Estimates for ideal, clean interfaces

Calculations on PtCoO₂ (0001) (R-3m)/PbSe (111) (Fm-3m) with ML-estimated r2SCAN+rVV10 (remark: this method failed a lab check: work of separation) yield an interfacial work of separation of 2.5 J/m2. Calculations on Ti (0001) (P6₃/mmc)/Ba₃SiO₅ (110) (I4/mcm) with ML-estimated r2SCAN+rVV10 (remark: this method failed a lab check: work of separation) yield an interfacial work of separation of 2.01 J/m2. Calculations on Nb₃Si (110) (P4₂/n)/LuIr₂ (110) (Fd-3m) with ML-estimated r2SCAN+rVV10 yield an interfacial work of separation of 5.61 J/m2. With ML-estimated r2SCAN+rVV10, we obtain for F-43m ZnS(110) on I-42d CaGeN2(001) an interfacial work of separation of 1.3 J/m2. Calculations on P63/mmc CuAlO2(10-10) on Pm-3m PbTiO3(100) with ML-estimated r2SCAN+rVV10 yield an interfacial work of separation of 0.99 J/m2. With ML-estimated r2SCAN+rVV10, we obtain for the Li₂CO₃ (001) (zabuyelite structure)/Re (0001) interface (remark: this method failed a lab check: a work of adhesion's change between two substrates) an interfacial work of separation of 0.42 J/m2. With ML-estimated r2SCAN+rVV10, we obtain for ScPt₃ (111) (Pm-3m)/Pt (111) (Fm-3m) an interfacial work of separation of 4.4 J/m2. With ML-estimated r2SCAN+rVV10, we obtain for Ti₃AlN (110) (Pm-3m)/Li₃TaO₄ (001) (C2/c) (remark: this method failed a lab check: work of separation) an interfacial work of separation of 2.78 J/m2. With ML-estimated r2SCAN+rVV10, we obtain for LaAsTe (001) (Pnma)/CaMg₂As₂ (10-11) (P-3m1) an interfacial work of separation of 0.8 J/m2. With ML-estimated r2SCAN+rVV10, we obtain for Ti₃SiC₂ (0001) (P6₃/mmc)/MnPS₃ (001) (C2/m) (remark: this method failed a lab check: work of separation) an interfacial work of separation of 3.29 J/m2. Calculations on Fd-3m LaRu2(110) on Cmcm ScGe(010) with ML-estimated r2SCAN+rVV10 yield an interfacial work of separation of 2.86 J/m2. With ML-estimated r2SCAN+rVV10, we obtain for Pd (100) (Fm-3m)/LuPd (110) (Pm-3m) an interfacial work of separation of 4.46 J/m2.